Surrogate-model predictions

wurtzite AlN [P63mc], Fe on Al's site next to Si on Al's site
functional: ML-DFT-HSE06
E_bind for neutral pair from neutral constituents (positive = bound): 2.9 eV

monoclinic hafnium(IV) oxide [#14], complex formed by a Lu dopant on a Hf site and C in an interstitial position (Lu(Hf)–C(i))
functional: estimated DFT-HSE06
E_bind for (Lu(Hf)–C(i)) (q = +3) from Lu(Hf) (q = -1) + C(i) (q = +4) (positive = bound): 1.21 eV

zinc-blende gallium monoarsenide, complex formed by a Hf dopant on a Ga site and a P dopant on a Ga site (Hf(Ga)–P(Ga))
functional: estimated DFT-HSE06
E_bind for Fermi energy at mid-gap (positive = bound): -0.06 eV

4H-SiC [P63mc], S on Si's site next to interstitial Be
functional: estimated DFT-HSE06
E_bind for (S(Si)–Be(i)) (q = +4) from S(Si) (q = +2) + Be(i) (q = +2) (positive = bound): -2.09 eV